Estimates for ideal, clean interfaces

According to ML-estimated r2SCAN+rVV10, carbon(0001) (P6_3/mmc) grown on tantalum ditelluride (20-1) (C2/m) has an ideal work of separation of 0.33 J m⁻².